amorphous Tb0.6In0.4O1.5 on GaN was studied in ML-r²SCAN with hybrid band edges (remark: a learned potential made the glass; this method failed a lab check; 4f levels left out), where its conduction band offset ΔE_c (positive if lower in GaN) equals -0.3 eV.
amorphous Sb0.5Zr0.5O1.37N0.59 on 4H-SiC was studied in ML-r²SCAN with hybrid band edges (remark: a learned potential made the glass; this method failed a lab check), where its conduction band offset ΔE_c (positive if lower in 4H-SiC) equals -0.4 eV.
an amorphous Zr0.7Zn0.3O1.24N0.31/GaN stack was studied in ML-r²SCAN with hybrid band edges (remark: a learned potential made the glass; this method failed a lab check), where its conduction band offset ΔE_c (positive if lower in GaN) equals 0.9 eV.
an amorphous Si0.9B0.1O0.43N1.01/Si stack was studied in ML-r²SCAN with hybrid band edges (remark: a learned potential made the glass; this method failed a lab check), where its conduction band offset ΔE_c (positive if lower in Si) equals 2.2 eV.
Within ML-r²SCAN with hybrid band edges, an amorphous Al0.8B0.2O0.6N0.6/4H-SiC stack (remark: a learned potential made the glass; this method failed a lab check) is found to have a conduction band offset ΔE_c (positive if lower in 4H-SiC) of 0.9 eV.
Within ML-r²SCAN with hybrid band edges, an amorphous Hf0.9Ti0.1O2/InAlAs2 stack (remark: a learned potential made the glass; this method failed a lab check) is found to have a conduction band offset ΔE_c (positive if lower in InAlAs2) of 1.5 eV.
an amorphous Hf0.7Al0.3O1.85/SiGe stack was studied in ML-r²SCAN with hybrid band edges (remark: a learned potential made the glass; this method failed a lab check), where its conduction band offset ΔE_c (positive if lower in SiGe) equals 2.1 eV.
Within ML-r²SCAN with hybrid band edges, an amorphous Zr0.9Hf0.1O2/InSb stack (remark: a learned potential made the glass; this method failed a lab check) is found to have a conduction band offset ΔE_c (positive if lower in InSb) of 2.7 eV.
amorphous Ta0.5Tm0.5O1.71N0.19 on 4H-SiC was studied in ML-r²SCAN with hybrid band edges (remark: a learned potential made the glass; this method failed a lab check; 4f levels left out), where its conduction band offset ΔE_c (positive if lower in 4H-SiC) equals 0.1 eV.
an amorphous Ta0.5Ti0.5O1.64N0.41/4H-SiC stack was studied in ML-r²SCAN with hybrid band edges (remark: a learned potential made the glass; this method failed a lab check), where its conduction band offset ΔE_c (positive if lower in 4H-SiC) equals -0.5 eV.
Within ML-r²SCAN with hybrid band edges, an amorphous Ta0.8Si0.2O1.46N0.63/4H-SiC stack (remark: a learned potential made the glass; this method failed a lab check) is found to have a conduction band offset ΔE_c (positive if lower in 4H-SiC) of 0.0 eV.
Within ML-r²SCAN with hybrid band edges, amorphous Y0.6Ge0.4O1.7 on Si (remark: a learned potential made the glass; this method failed a lab check) is found to have a conduction band offset ΔE_c (positive if lower in Si) of 1.3 eV.